Rough figures, taken from calculations and perturbed at random

wurtzite GaN (P63mc), Cd substituting for Ga beside a C atom occupying a Ga site | approximate HSE06 | transition level above valence band (+1/0): 1.07 eV
alpha-Al2O3 (R-3c), La_Al-V_O pair | approximate HSE06 | +2/+1 level relative to the VBM: 4.05 eV
hafnon (HfSiO4), V_O-V_O pair | approximate HSE06 | ε(+1/0) referenced to the valence band edge: 3.09 eV
bulk 2H-MoS2, F_S-Nb_Mo pair | approximate HSE06 | transition level above valence band (0/-1): 1.76 eV
beta-Si3N4 (P63/m), Al replacing a Si atom | approximate HSE06 | transition level above valence band (0/-1): 0.41 eV
monoclinic HfO2 (P21/c), nearest-neighbor pair of an extra, interstitial hydrogen atom and a F_i interstitial | approximate HSE06 (remark: F_i–H_i can rearrange into a lower defect) | +1/0 ionization level above the VBM: 1.26 eV
CuAu-I ordered InGaAs2 (P-4m2), Si substituting for Ga immediately neighbouring a single As vacancy, an ordered alloy | approximate HSE06 | transition level above valence band (+2/+1): 0.05 eV
4H-SiC (P63mc), B on C's site next to Be on Si's site | approximate HSE06 (remark: B_C–Be_Si can rearrange into a lower defect) | position of the -2/-3 level above the VBM: 3.15 eV